Surrogate-model predictions

| Crystal | System | Method | Result |
|---|---|---|---|
| 4H-SiC | complex formed by silver substituting for carbon and hafnium substituting for carbon | estimated HSE06 | E$_{bind}$ (> 0 is attractive) for ($\mathrm{Ag_{C}}$–$\mathrm{Hf_{C}}$)$^{3-}$ formed from $\mathrm{Ag_{C}}^{3-}$ + $\mathrm{Hf_{C}}^{0}$ 0.57 eV |
| theta-Al$_2$O$_3$ | complex formed by arsenic substituting for oxygen and phosphorus substituting for oxygen | estimated HSE06 | E$_{bind}$ (> 0 is attractive) for neutral defects 2.04 eV |